Rough figures, taken from calculations and perturbed at random.

Modelling Al on Si's site next to P on Si's site in 3C-SiC (F-43m) (remark: Al_Si(0) may not be converged) with approximate HSE06, one finds that the binding energy of the complex for neutral pair from neutral constituents (energy cost of separating the pair) is 2.33 eV.
For reference, the approximate HSE06 binding energy of the complex for neutral pair from neutral constituents (energy cost of separating the pair) for Ga on Ge's site next to Sn on Ge's site in diamond-cubic Ge (Fd-3m) is -0.06 eV.
With the approximate HSE06 functional, the binding energy of the complex for neutral pair from neutral constituents (energy cost of separating the pair) for the complex formed by substitutional S on the P site and substitutional Zn on the Ga site in zincblende GaP (F-43m) works out to 3.4 eV.
The binding energy of the complex for neutral pair from neutral constituents (energy cost of separating the pair) that approximate HSE06 assigns to the complex formed by substitutional Zn on the Ga site and an In vacancy in CuAu-type In0.5Ga0.5As (alloy with ordered site occupancy) (remark: Zn_Ga–v_In(0) can rearrange into a lower defect; the host may rearrange around Zn_Ga–v_In(0); v_In can rearrange into a lower defect) is about 0.69 eV.
The approximate HSE06 functional places the binding energy of the complex for neutral pair from neutral constituents (energy cost of separating the pair) for a vacancy of Sn next to interstitial H in rutile SnO2 (P42/mnm) (remark: the host may rearrange around v_Sn–H_i(0); v_Sn–H_i can rearrange into a lower defect; v_Sn(0) can rearrange into a lower defect; the host may rearrange around v_Sn(0); v_Sn can rearrange into a lower defect) at about 3.46 eV.
Within approximate HSE06, the binding energy of the complex for neutral pair from neutral constituents (energy cost of separating the pair) for the complex formed by substitutional Mg on the In site and interstitial H in zincblende InP comes to about 2.0 eV.
For a system consisting of the complex formed by interstitial H and interstitial H in A-La2O3, the approximate HSE06 binding energy of the complex for neutral pair from neutral constituents (energy cost of separating the pair) is 3.3 eV.
Within approximate HSE06, the binding energy of the complex for neutral pair from neutral constituents (energy cost of separating the pair) for the complex formed by an As antisite on the Ga site and substitutional In on the Ga site in cubic GaAs comes to 0.11 eV.
In the case of the complex formed by substitutional La on the Hf site and interstitial H in zircon-type HfSiO4, the binding energy of the complex for neutral pair from neutral constituents (energy cost of separating the pair) from approximate HSE06 is 6.59 eV.
